Machine-learning estimates, not calculations

Q: What does ML-predicted r2SCAN+rVV10 give for CrB-type TaB(010) on marcasite-type CuSe2(101)?
A: The work of separation (WoS) is 4.67 J m-2.